CuMg4Zn12Be2AlTe20 (I-4); ML-r2SCAN+rVV10; conduction-band effective mass 0.170 m₀